Machine-learning estimates, not calculations

zinc-blende GaAs, nearest-neighbour configuration of Se at a site normally held by As and one Be atom in an interstitial position by ML-estimated HSE06 (remark: shallow levels aren't counted) → +3/+1 level, VBM-referenced 0.46 eV
h-BN (P63/mmc), Al occupying one B site adjacent to Ta substituting for B by ML-HSE06 (remark: shallow levels aren't counted) → -1/-2 thermodynamic level (from VBM) 5.07 eV
bixbyite Y2O3, I on O's site next to Zn on Y's site by ML-predicted HSE06 (remark: shallow levels aren't counted) → 0/-2 level relative to the VBM 4.9 eV
α-Al2O3 (R-3c), extra Na atom between lattice sites with the Be-on-Al substitution as its nearest neighbour by ML-predicted HSE06 (remark: shallow levels aren't counted) → ε(0/-2) referenced to the valence band edge 8.09 eV